Estimated by a model fitted to DFT

{"formula": "wurtzite AlN", "sg": "P63mc", "case": "Ti-on-Al substitution with substitutional As on the Al site as its nearest neighbour", "xc": "ML-predicted HSE06", "binding energy of the pair in charge state -3 [eV]": 0.3}
{"formula": "crystalline InGaZnO4, with Ga and Zn ordered in rows", "case": "iron replacing an indium atom next to an O_Ga substitution", "xc": "ML-predicted HSE06", "binding energy, neutral complex from neutral partners [eV]": 0.3}
{"formula": "molybdenite (MoS2)", "sg": "P63/mmc", "case": "Ge-on-Mo substitution with interstitial Na as its nearest neighbour", "xc": "estimated HSE06", "binding energy (attraction positive) for Ge_Mo(-2) + Na_i(+1) → Ge_Mo–Na_i(-1) [eV]": 1.02}
{"formula": "zinc-blende ZnTe", "case": "Si on the Zn site paired with a Zn vacancy in charge state 0", "xc": "ML-predicted r2SCAN", "long-range migration barrier [eV]": 1.86}